These calculated values have been blurred a little, so none is exact

approximate r2SCAN predicts that Ni(i) in charge state +2 in wurtzite AlN (unpaired electrons: 2) has a long-range migration barrier (within the (0 0 1) plane) of 1.83 eV.
approximate HSE06 predicts that a nearest-neighbor pair of a Li_i interstitial and Ag on the Zn site in B4 ZnO has a charge-neutral pair binding energy of 2.01 eV.